Surrogate-model predictions

cubic LaPb$_{3}$(100) on top of hexagonal LaZn$_{5}$(11$\bar{2}$1) was studied in estimated r2SCAN+rVV10, where its work of separation equals 1.8 J/m2.

orthorhombic BaPdS$_{2}$(010) on top of GaSe(0001) [P$\bar{6}$m2] was studied in estimated r2SCAN+rVV10, where its work of separation equals 0.4 J/m2.